{"formula": "Ga2Pd", "sg": "Cmmm, #65", "xc": "ML-r2SCAN meta-GGA", "localised surface plasmon Q factor (−ε1/ε2) for 633 nm light": 0.34}
{"formula": "LaIn(PO4)2", "sg": "I-4m2", "xc": "ML-r2SCAN meta-GGA", "average phonon frequency [cm^-1]": 462}
{"formula": "PaCa2SbO6", "sg": "R3, #146", "xc": "ML-r2SCAN meta-GGA", "refractive index n": 2.14}
{"formula": "Zn0.125Cd0.875S0.1875Se0.8125/Al0.75Ga0.25As0.9375Sb0.0625 heterostructure, (001) orientation, at the in-plane lattice constant of GaSb", "xc": "ML-HSE06+SOC", "estimated Eg(second layer) [eV]": 0.97}